Compound & Symmetry & Functional & Result \\
\hline
AcSi & Pnma & ML-r2SCAN & K0 60 GPa \\
tetragonal CaLa₂Cu₂ZnSb₄ & I4̄2d & ML-SCAN & ΔEf -0.85 eV/atom \\